{"compound": "Sc4CrGe5Te2(021)", "space_group": "No. 35", "method": "ML-r2SCAN", "work function [eV]": 4.37}
{"compound": "MgHf2ZrRh4(01-15)", "space_group": "No. 166", "method": "ML-r2SCAN", "surface energy [J/m2]": 1.77}